Output of a DFT surrogate for real and hypothetical materials:

[ML-DFT (r2SCAN)] RuHf23Pt8 (P4/mmm): cell volume per atom = 19.9 Å³ per atom
[ML-DFT (r2SCAN)] IrCoTiZr (F-43m): imaginary part of the interband dielectric function at 5 eV = 13.9